At the ML-r2SCAN level, Al2B4FeHf2Sr2 (P3m1) shows a P(EF) of -3 %. According to ML-r2SCAN, AgCuIrO4 (Imma) has a P(EF) of -67 %. According to ML-r2SCAN, Au6FePd2 (C2/m) has a P(EF) of -24 %. According to ML-r2SCAN, Mn12Rh17 (I-43m) has a P(EF) of 10 %.